Estimates for ideal, clean interfaces

With surrogate r2SCAN+rVV10, we obtain for SrRuO₃(100) (Pnma) on a V₂AlC(0001) (P6₃/mmc) substrate a work of separation W_sep of 3.65 J/m². Calculations on FeSe₂(001) (Pnnm) on a BiNbO₄(100) (Pnna) substrate with surrogate r2SCAN+rVV10 yield a work of separation W_sep of 1.26 J/m². With surrogate r2SCAN+rVV10, we obtain for Ru₂B₃(10-12) (P6₃/mmc) on a ScAlN₂(010) (Pmc2₁) [wurtzite (10-10)] substrate (remark: this method failed a lab check: work of separation) a work of separation W_sep of 3.14 J/m². With surrogate r2SCAN+rVV10, we obtain for Pt₃Si(10-1) (C2/m) on a SrSnO₃(001) (Pnma) substrate (remark: this method failed a lab check: work of separation) a work of separation W_sep of 1.68 J/m². Calculations on PdCu₃(110) (Pm-3m) on a ZrGe₂(001) (Cmcm) substrate with surrogate r2SCAN+rVV10 yield a work of separation W_sep of 2.82 J/m². Calculations on NiSb₂(110) (Pnnm) on a MoB₂(01-12) (R-3m) substrate with surrogate r2SCAN+rVV10 yield a work of separation W_sep of 2.76 J/m². Calculations on TbHg(100) (Pm-3m) on a Mg(0001) (P6₃/mmc) substrate with surrogate r2SCAN+rVV10 yield a work of separation W_sep of 1.65 J/m². With surrogate r2SCAN+rVV10, we obtain for Re(0001) (P6₃/mmc) on a SbI₃(01-12) (R-3) substrate (remark: this method failed a lab check: work of separation) a work of separation W_sep of 1.81 J/m². With surrogate r2SCAN+rVV10, we obtain for Al(111) (Fm-3m) on a Ra(100) (Im-3m) substrate a work of separation W_sep of 0.97 J/m². With surrogate r2SCAN+rVV10, we obtain for Nb₅B₆(010) (Cmmm) on a V₂AlC(0001) (P6₃/mmc) substrate a work of separation W_sep of 4.7 J/m². With surrogate r2SCAN+rVV10, we obtain for AuZn(110) (Pm-3m) on a NbPd₃(101) (I4/mmm) substrate a work of separation W_sep of 3.5 J/m². Calculations on Cmcm ScGe(010) on Fdd2 Ba3P4(110) with surrogate r2SCAN+rVV10 (remark: this method failed a lab check: work of separation) yield a work of separation W_sep of 0.91 J/m². With surrogate r2SCAN+rVV10, we obtain for I41/amd WB(001) on Fd-3m Pd13Te3(100) a work of separation W_sep of 3.81 J/m². With surrogate r2SCAN+rVV10, we obtain for La₂TiO₅(100) (Pnma) on a Si₃N₄(10-10) (P31c) substrate a work of separation W_sep of 2.59 J/m². Calculations on Ca₂Si(100) (Pnma) on a BaCl₂(100) (Pnma) substrate with surrogate r2SCAN+rVV10 yield a work of separation W_sep of 0.61 J/m². With surrogate r2SCAN+rVV10, we obtain for W₅Si₃(101) (I4/mcm) on a CdP₂(010) (Pna2₁) substrate (remark: this method failed a lab check: work of separation) a work of separation W_sep of 1.8 J/m². With surrogate r2SCAN+rVV10, we obtain for Zr₃Te(110) (I-4) on an In(101) (I4/mmm) substrate a work of separation W_sep of 3.13 J/m². With surrogate r2SCAN+rVV10, we obtain for Bi₂MgO₆(100) (P4₂/mnm) on a Xe(100) (Fm-3m) substrate a work of separation W_sep of 0.2 J/m². Calculations on Im-3m V(110) on Fm-3m NbN(100) with surrogate r2SCAN+rVV10 yield a work of separation W_sep of 3.92 J/m². Calculations on Li₃Sb(110) (Fm-3m) on an AgAlTe₂(101) (I-42d) substrate with surrogate r2SCAN+rVV10 yield a work of separation W_sep of 0.64 J/m². With surrogate r2SCAN+rVV10, we obtain for Cmcm NiB(110) on P3221 SiO2(10-10) (remark: this method failed a lab check: work of separation) a work of separation W_sep of 1.96 J/m². Calculations on Ac(111) (Fm-3m) on a GaSe(0001) (P-6m2) substrate with surrogate r2SCAN+rVV10 (remark: this method failed a lab check: work of separation) yield a work of separation W_sep of 0.73 J/m². Calculations on I4/mcm Nb5Si3(101) on Pmc21 AlGaN2(100) [wurtzite (11-20)] with surrogate r2SCAN+rVV10 (remark: this method failed a lab check: work of separation) yield a work of separation W_sep of 2.87 J/m². With surrogate r2SCAN+rVV10, we obtain for Pm(0001) (P6₃/mmc) on a NdTe(100) (Fm-3m) substrate a work of separation W_sep of 1.69 J/m².